Surrogate-model predictions

[surrogate r2SCAN+rVV10] Y3GaO6 (110)/t-ZrO2 (100) interface: work of separation = 2.12 J/m²